# Learned estimates of DFT results for possibly hypothetical materials (not calculations)

Calculations on amorphous silicon bismuth phosphorus oxide (Si0.53Bi0.37P0.1O1.865) with ML-r²SCAN+rVV10 (remark: a learned potential made the glass) yield a tensile modulus of 54 GPa.
With ML-r²SCAN+rVV10, we obtain for a-Ta23.7Hf7.5O57.8N11 (remark: a learned potential made the glass) a tensile modulus of 121 GPa.